Crystal; Symmetry; System; Theory; Remark; Result
FrKSnS3; C2/m; -; ML-r2SCAN+rVV10; -; formation energy -1.12 eV/atom
Y4NiCu3; Pm; (100) surface; ML-r2SCAN+rVV10; -; work function 3.05 eV
triclinic MgSb₂O₂(AsO₄)₂; P1; -; ML-r2SCAN; -; electron effective mass 0.74 m_e
(010) orthorhombic Ni₂CuBi₄ surface; Cmcm; -; ML-RPBE; -; adsorption energy of CO by RPBE -0.38 eV
Bi(0001)–molybdite-type MoO₃(100) interface; -; -; ML-r2SCAN+rVV10 with HSE06 band edges; -; electron barrier 0.43 eV
SrIrGa; Pnma; (101) surface; ML-r2SCAN; -; work function 2.38 eV
a-Si₀.₂₇₆C₀.₇₂₄:H (24 at.% H, ρ = 1.973 g/cm³); -; -; ML-r2SCAN+rVV10; a learned potential made the glass; Young's modulus 119 GPa
(001) tetragonal Co₃NiGa₄ surface; P4/mmm; -; ML-RPBE; -; adsorption energy of H by RPBE -0.29 eV
Ti(0001) on ZnTiO3(10−14) (ilmenite structure); -; -; ML-r2SCAN+rVV10 with HSE06 band edges; -; electron barrier 0.89 eV
amorphous SiO₂–HfO₂ dielectric stack incorporating a layer of Ge–Dy–O with cation fractions of 50% Ge and 50% Dy; -; -; ML-r2SCAN; "a learned potential made the glass; this method failed a lab check; the HfO2 is largely crystalline"; threshold shift -0.198 V
a-K-Si-Ca-O-N (cation ratio K:Si:Ca = 44:35:21, N/(N+O) = 0.5); -; -; ML-r2SCAN+rVV10; a learned potential made the glass; Young's modulus 58 GPa
monoclinic V₂CoIrSi₂; Pm; migration of the Ir vacancy, path: the easiest; ML-r2SCAN on a learned potential's paths; -; migration barrier 2.65 eV
tetragonal Y₄Si₂O₇S₃; I4₁/amd; point defect La_Y; ML-r2SCAN with HSE06 band edges; further charges may be stable; transition level above valence band (0/-1) 3.39 eV
BaHfₓGe₁₋ₓO₃ (x = 0.75)/KNbO₃ heterojunction, pseudomorphic on BaSnO₃(001); -; -; an ML model of a dielectric-dependent hybrid + SOC; this method failed a lab check; hole barrier from the first layer into the second -0.50 eV
triclinic Y₈Nb₇FeO₂₄; P-1; -; ML-r2SCAN+rVV10; -; bulk modulus 184 GPa
orthorhombic BaIn₂Te₄; Cccm; at T = 300 K; ML-r2SCAN; -; isotopically pure lattice thermal conductivity 1.33 W/(m K)
cubic Pb₃GeO; Pm-3m; -; ML-r2SCAN; -; formation energy -0.30 eV/atom
Ag(001)–C40-type TaSi₂(0001) interface; -; -; ML-r2SCAN+rVV10; this method failed a lab check; work of separation 2.32 J/m²
orthorhombic dialuminium titanium pentaoxide (Al₂TiO₅); Cmcm; point defect Ir_Ti; ML-HSE06; further charges may be stable; transition level above valence band (0/-1) 2.99 eV
Si(111) with a PtZn overlayer; -; -; ML-r2SCAN; -; interface energy 0.16 J/m²
CdBe2Se3; Fdd2; -; ML-r2SCAN+rVV10; -; hole mass 0.73 m_e
HfZn2; I4/mmm; (101) surface; ML-r2SCAN; -; adsorption energy of O by r2SCAN -2.20 eV
PtTe/ML WSi₂N₄; -; -; ML-r2SCAN+rVV10; -; unrelaxed work of separation 0.30 J/m²
monoclinic Cs₅Se₆S₄N₂₅; Pm; -; ML-r2SCAN; -; bulk modulus 14.5 GPa
Mg3Be3InTe3Se4; P1; -; ML-r2SCAN+rVV10; -; hole mass 1.72 m_e
tetragonal Ca₂₄Zn₂Co₁₅Pd₃Pt₃₆; P4/mmm; -; ML-r2SCAN; -; plasma energy in r2SCAN 2.90 eV
cubic Ag₃Zn₅As₆; I-43m; point defect Vac_Ag⁰, Ag-rich chemical potentials; ML-r2SCAN; -; formation energy 0.48 eV
PbSn2Te3; Cmc21; -; ML-r2SCAN+rVV10; -; predicted band gap 0.59 eV
tetragonal TmOBr; P4/nmm; -; ML-r2SCAN+rVV10; -; mean lattice thermal conductivity with one isotope of each element at 300 K by the Boltzmann equation in r2SCAN 6.9 W/(m K)
BaPd2GeSb; P4/nmm; -; ML-r2SCAN; -; formation energy -0.78 eV/atom
P-3m1 BaMg2Sb2(0001) on P-3m1 MgAl2C2(0001); -; -; ML-r2SCAN+rVV10; this method failed a lab check; work of separation 0.86 J/m²
monoclinic TiVO₄; P2/c; -; ML-HSE06; -; predicted band gap 2.29 eV